| compound | method | remark | formation energy [eV/atom] |
|---|---|---|---|
| amorphous Co60B24Fe16 | ML-r2SCAN meta-GGA | a learned potential made the glass | 0.00 |
| amorphous Zr46Ge39Si15 oxide | ML-r2SCAN+rVV10 | a learned potential made the glass | -2.77 |
| amorphous Si91Zr9 oxynitride with 56% N | ML-r2SCAN+rVV10 | a learned potential made the glass | -1.86 |
| amorphous Si61Ge19Ti15Ba5 oxide | ML-r2SCAN+rVV10 | a learned potential made the glass | -2.80 |